Surrogate-model predictions

When B on Hf's site next to Y on Hf's site in HfO2 [Pca21] is calculated with surrogate DFT-HSE06 (remark: shallow levels aren't counted), the (3-/2-) defect level above the top of the valence band is 5.62 eV.